Crystal, Space group, Case, Functional, Remark, Result
Cs3Au3As2, R-3m, at 300 K, ML-r2SCAN+rVV10, -, monoisotopic lattice thermal conductivity 0.41 W m⁻¹ K⁻¹
monoclinic cesium sodium erbium hydride Cs2NaErH6, "C2/c, No. 15", vacancy on the H sublattice, ML-r2SCAN+rVV10 with HSE06 band edges, further charges may be stable; 4f levels left out, (0/−1) thermodynamic transition level above the valence band edge 3.96 eV
zirconium carbide on germanium (111), -, -, ML-r2SCAN with HSE06 band edges, this method failed a lab check, Ec − EF at the interface 0.45 eV
Tl(0001) on YF3(001) (β-YF3 structure), -, -, ML-r2SCAN+rVV10, this method failed a lab check, W_sep 0.41 J/m2